These calculated values have been blurred a little, so none is exact.

Our approximate DFT-HSE06 estimate of the transition level below conduction band (+1/0) for a complex of Al substituting for Si and the H interstitial in HfSiO4 (I41/amd, no. 141) is about 6.7 eV.
The table lists the approximate DFT-r2SCAN segregation energy (from the interior of Si0.75Ge0.25) for Zn in place of Ge or Si at the interface of Si0.75Ge0.25 on Si(001) (0.84×10¹⁴ per cm²) (remark: the alloy is an ordered stand-in) as 0.1 eV.
With approximate r2SCAN+rVV10 with HSE06 band edges, the conduction offset (film less substrate) for the rhombohedral InF3(01-12)/trigonal MgAl2C2(0001) heterojunction is about -2.08 eV.
Estimated lowest energy found relative to the nearest pair (charge -2, 4.7 Å apart) for Cu on Ga's site next to N on As's site in zinc-blende GaAs (F-43m) (approximate DFT-r2SCAN): 0.2 eV.
For the Si0.75Ge0.25–Si0.875Ge0.125 heterointerface, (001) orientation, at the in-plane lattice constant of Si, approximate HSE06+SOC gives the electron barrier from the first layer into the second as 0.1 eV.
Approximate DFT-HSE06 | Al on Sc's site next to interstitial H in cubic Sc2O3 (Ia-3) | metastable transition level above valence band (+1/0) | 5.09 eV
In the case of a complex of N substituting for O and a La vacancy in rhombohedral perovskite LaAlO3, the transition level above valence band (+2/+1) from approximate DFT-HSE06 is 1.68 eV.
This section concerns carbon occupying the arsenic site at the boundary between the Al0.5Ga0.5As layer and the underlying GaAs(001) (1.56×10¹⁴ per cm²), whose segregation energy (from the interior of GaAs) in approximate DFT-HSE06 is -0.2 eV.
[approximate r2SCAN (Ansatz, on a learned potential's structure, mesh ang: 32)] The segregation energy per defect for a Σ5(310) grain boundary in W with N in hole 1 is about -1.74 eV.
We consider P hopping between interstitial positions in θ-Al2O3 (C2/m, no. 12, q=+5) (remark: r2SCAN's barrier changed by +0.41 eV from the smaller supercell to the larger, so it may not be converged in the cell's size; In r2SCAN a form with the displaced host atom further from the guest, or the host further rearranged, lies up to 0.6 eV below the lowest compact form), for which the approximate DFT-r2SCAN migration barrier (along [0 1 0]) is 3.02 eV.
Approximate r2SCAN (VASP, unrelaxed, k points: 2) shift of the electron barrier for P for Si in plane 1 (site 3, with 4 Ti and 2 Si as neighbours) at a contact of amorphous Ti0.50(Si,Ge)0.50 on Si0.5Ge0.5, sample 6: -0.02 eV.
For a complex of Mg substituting for Al and a La vacancy in rhombohedral LaAlO3 (R-3c, no. 167), the approximate DFT-HSE06 binding energy (positive if they attract) (Mg_Al(-1) + v_La(-3) → Mg_Al–v_La(-4)) is -0.4 eV.
Estimated hole barrier for Rh3Se8 on top of AlAs(001) (remark: this method failed its lab check) (approximate r2SCAN with HSE06 band edges): about 1.31 eV.
Within the approximate r2SCAN+rVV10 with HSE06 band edges approximation, the electron barrier from the lower sheet into the upper for the 2D heterostructure Bi2Te2Se/HfNBr takes the value about -0.64 eV.
Approximate DFT-HSE06 | B on Si's site next to Sn on Ge's site in zinc-blende SiGe (F-43m, an ordered alloy) (remark: B_Si–Sn_Ge(-1) can rearrange into a lower defect; B_Si(-1) can rearrange into a lower defect; Sn_Ge(0) can rearrange into a lower defect) | binding energy (positive if they attract) (between neutral defects) | about 0.29 eV
For the upper bound on the migration barrier (in all three dimensions) of Fe hopping between interstitial positions in 4H-SiC (P63mc, no. 186, q=0, unpaired electrons: 2), approximate DFT-r2SCAN yields 2.8 eV.
For the 2D heterostructure Mo0.5W0.5Te2/PtSTe, we find the approximate r2SCAN+rVV10 with HSE06 band edges electron barrier from the lower sheet into the upper to be about -0.30 eV.
